{"formula": "Ag10Si4O13", "sg": "#2", "case": "Nb replacing Si", "xc": "ML-HSE06", "remark": "further charges may be stable", "charge-state transition level (+/0) referenced to the VBM [eV]": 1.56}
{"formula": "GaTaO4 (gallium tantalate)", "sg": "#60", "case": "Ta self-interstitial", "xc": "ML-HSE06", "remark": "further charges may be stable", "charge-state transition level (+/0) referenced to the VBM [eV]": 4.09}
{"formula": "SiSe2 (silicon diselenide)", "sg": "#72", "case": "Nb replacing Si", "xc": "ML-HSE06", "remark": "further charges may be stable", "charge-state transition level (+/0) referenced to the VBM [eV]": 0.70}
{"formula": "HgCa2GeSe2S2", "sg": "#31", "case": "Y replacing Hg", "xc": "ML-HSE06", "remark": "further charges may be stable", "charge-state transition level (+/0) referenced to the VBM [eV]": 1.50}